Q: What does ML-r2SCAN meta-GGA give for amorphous chromium-germanium-selenium (13 at.% Cr, 33 at.% Ge and 54 at.% Se) (remark: a learned potential made the glass)?
A: The static k value is 13.9.

Q: What does ML-r2SCAN meta-GGA give for amorphous Si63B18C11H8 at 2.463 g/cm³ (remark: a learned potential made the glass)?
A: The static k value is 19.1.

Q: What does ML-r2SCAN meta-GGA give for amorphous germanium-silicon-selenium-sulfur (20 at.% Ge, 16 at.% Si, 51 at.% Se and 13 at.% S) (remark: a learned potential made the glass)?
A: The static k value is 8.1.

Q: What does ML-r2SCAN meta-GGA give for a-In21.7Zn16.6Si4.2O57.5 (remark: a learned potential made the glass)?
A: The static k value is 13.8.

Q: What does ML-r2SCAN meta-GGA give for amorphous germanium-selenium-sulfur (55 at.% Ge, 26 at.% Se and 19 at.% S) (remark: a learned potential made the glass)?
A: The static k value is 20.1.

Task: estimate the ML-r2SCAN meta-GGA result for amorphous Ga54Zn46 oxide (remark: a learned potential made the glass).
Answer: static k value 11.9

Task: estimate the ML-r2SCAN meta-GGA result for a-La21.1B17Ca2.4O59.5 (remark: a learned potential made the glass).
Answer: static k value 16.4

Task: estimate the ML-r2SCAN meta-GGA result for amorphous Zr oxynitride with 51% N (remark: a learned potential made the glass).
Answer: static k value 29.9

Q: What does ML-r2SCAN meta-GGA give for a-Zr20.8Nb10.7O68.5 (remark: a learned potential made the glass)?
A: The static k value is 23.9.

Q: What does ML-r2SCAN meta-GGA give for a-(Bi0.66Y0.26La0.08)2O3 (remark: a learned potential made the glass)?
A: The static k value is 22.0.

Task: estimate the ML-r2SCAN meta-GGA result for amorphous germanium-tellurium-sulfur (27 at.% Ge, 19 at.% Te and 54 at.% S) (remark: a learned potential made the glass).
Answer: static k value 8.4

Task: estimate the ML-r2SCAN meta-GGA result for a-Si17.8Ti8.8Ge6.1Ba1O66.3 (remark: a learned potential made the glass).
Answer: static k value 6.69

Q: What does ML-r2SCAN meta-GGA give for amorphous Zn/Sn-doped Nb2O5 (5 cation % Zn and 3 cation % Sn) (remark: a learned potential made the glass)?
A: The static k value is 23.6.

Q: What does ML-r2SCAN meta-GGA give for a-Hf19.6Zr8.6Ga6.2O65.6 (remark: a learned potential made the glass)?
A: The static k value is 19.0.

Q: What does ML-r2SCAN meta-GGA give for a-Al18.2Si16.4Hf1.8O63.6 (remark: a learned potential made the glass)?
A: The static k value is 6.31.

Task: estimate the ML-r2SCAN meta-GGA result for amorphous Al65Ni35 oxide (remark: a learned potential made the glass).
Answer: static k value 9.7

Q: What does ML-r2SCAN meta-GGA give for amorphous Na-doped Ta2O5 (11 cation % Na) (remark: a learned potential made the glass)?
A: The static k value is 18.5.

Q: What does ML-r2SCAN meta-GGA give for amorphous germanium-selenium-sulfur (11 at.% Ge, 46 at.% Se and 43 at.% S) (remark: a learned potential made the glass)?
A: The static k value is 6.27.

Task: estimate the ML-r2SCAN meta-GGA result for a-Ge21.8Zn7.1W5.1O66 (remark: a learned potential made the glass).
Answer: static k value 8.0

Q: What does ML-r2SCAN meta-GGA give for a-In19Zn14.5Si7.9O58.7 (remark: a learned potential made the glass)?
A: The static k value is 12.6.

Q: What does ML-r2SCAN meta-GGA give for amorphous germanium-silicon-tellurium (9 at.% Ge, 67 at.% Si and 24 at.% Te) (remark: a learned potential made the glass)?
A: The static k value is 15.1.

Task: estimate the ML-r2SCAN meta-GGA result for amorphous Ta60Zn20Al11Ti9 oxide (remark: a learned potential made the glass).
Answer: static k value 17.4

Task: estimate the ML-r2SCAN meta-GGA result for a-Bi19.4Ga10.3Sn5.9Zn4O60.4 (remark: a learned potential made the glass).
Answer: static k value 19.9

Q: What does ML-r2SCAN meta-GGA give for a-Sn21.2Hf7.5In5.5O65.8 (remark: a learned potential made the glass)?
A: The static k value is 15.7.